## Ba₄YGaSiSn [P4/nmm], neutral missing Sn atom, Sn-rich conditions
ML-r²SCAN results
defect formation energy: 2.5 eV

## Mg₅TiFe₃Rh [P4/mmm], neutral missing Fe atom, Fe-rich conditions
ML-r²SCAN results
defect formation energy: 0.5 eV

## Ag3TaS4 [P-43m], neutral Ta vacancy, Ta-rich
ML-r²SCAN results
defect formation energy: 6.8 eV

## SrZn₂MoN₄ [I4̄2d], neutral missing N atom, N-rich conditions
ML-r²SCAN results
defect formation energy: 2.4 eV

## Ag₂Al₉ [P2₁/c], neutral missing Ag atom, Ag-rich conditions
ML-r²SCAN results
defect formation energy: 0.6 eV

## Cd₂HgZnSe₄ [I4̄2m], neutral missing Se atom, Se-rich conditions
ML-HSE results
defect formation energy: 2.2 eV

## C₁₉H₁₂ClN₃O [P1̄], neutral missing H atom, H-rich conditions
ML-r²SCAN+rVV10 results
defect formation energy: 1.9 eV

## Co₃Rh₄Ge [P6₃/mmc], neutral missing Ge atom, Ge-rich conditions
ML-r²SCAN results
defect formation energy: 2.2 eV

## SrNbO3 [Pm-3m], neutral O vacancy, O-rich
ML-r²SCAN results
defect formation energy: 6.5 eV

## SrAs2 [P21/c], neutral Sr vacancy, Sr-rich
ML-r²SCAN results
defect formation energy: 3.9 eV

## BiAl(BO3)2 [R-3], neutral O vacancy, O-rich
ML-r²SCAN results
defect formation energy: 6.1 eV

## Ba4Na4ZrS10 [P-3m1], neutral S vacancy, S-rich
ML-r²SCAN results
defect formation energy: 0.3 eV

## ZrRhCuIn [P3̄m1], neutral missing Zr atom, Zr-rich conditions
ML-r²SCAN results
defect formation energy: 3.1 eV

## Ca2V3O8 [P63], neutral O vacancy, O-rich
ML-r²SCAN+U results
defect formation energy: 4.0 eV

## BaMgAsF [P4/nmm], neutral missing F atom, F-rich conditions
ML-r²SCAN results
defect formation energy: 6.4 eV

## SnBi₂S₄ [R3̄m], neutral missing S atom, S-rich conditions
ML-r²SCAN+rVV10 results
defect formation energy: 1.7 eV

## HfCu₂ [I4/mmm], neutral missing Cu atom, Cu-rich conditions
ML-r²SCAN results
defect formation energy: 1.1 eV

## BAlN2 [Pmm2], neutral Al vacancy, Al-rich
ML-r²SCAN results
defect formation energy: 7.9 eV

## ScHf3Zr4N8 [R-3m], neutral N vacancy, N-rich
ML-r²SCAN results
defect formation energy: 3.6 eV

## Sr₄Te₃S [P2/c], neutral missing Sr atom, Sr-rich conditions
ML-r²SCAN+rVV10 results
defect formation energy: 6.4 eV

## Li3Sb7Te12 [Cm], neutral Te vacancy, Te-rich
ML-r²SCAN+rVV10 results
defect formation energy: 1.3 eV

## Y₂AuAl₃ [Cm], neutral missing Al atom, Al-rich conditions
ML-r²SCAN results
defect formation energy: 1.8 eV

## Rh₅PtAl₂ [I4/mmm], neutral missing Al atom, Al-rich conditions
ML-r²SCAN results
defect formation energy: 3.8 eV

## Ca₂Ti₃O₈ [C2/m], neutral missing O atom, O-rich conditions
ML-HSE results
defect formation energy: 5.7 eV